Surrogate-model predictions

With ML-r2SCAN+rVV10, we obtain for YbPd(110) on top of NbSe₂(0001) an interface separation energy of 1.9 J/m^2.
Calculations on orthorhombic perovskite-type CaTiO₃(001) with a Mo(110) overlayer with ML-r2SCAN+rVV10 (remark: this method failed a lab check: a work of adhesion's change between two substrates) yield a work of interfacial separation per unit area of 2 J/m^2.
With ML-r2SCAN+rVV10, we obtain for Mg₃Nb₆O₁₁(101̄0) on top of RuAl₂(111) an interface separation energy of 2.4 J/m^2.
With ML-r2SCAN+rVV10, we obtain for Cmc21 Rb2Se3(010) on P4mm PbTiO3(100) an interface separation energy of 0.8 J/m^2.
Calculations on V₈N(100) on top of TiC(100) with ML-r2SCAN+rVV10 yield an interface separation energy of 4.5 J/m^2.
Calculations on Bi(0001) on SnO2(101) (rutile structure) with ML-r2SCAN+rVV10 (remark: this method failed a lab check: a work of adhesion's change between two substrates) yield a work of interfacial separation per unit area of 0.7 J/m^2.
With ML-r2SCAN+rVV10, we obtain for bcc W(111) on top of ZrIr₃(110) an interface separation energy of 6.5 J/m^2.
Calculations on NbSi₂(101̄0) on top of MnPt(001) with ML-r2SCAN+rVV10 yield an interface separation energy of 3.5 J/m^2.